A fitted model's guesses (not simulated directly)

TiAs₂O₇ (space group No. 15), substitutional aluminum on the titanium site / ML-r2SCAN with HSE06 band edges (remark: further charges may be stable) / (0/-1) defect level above the top of the valence band 1.24 eV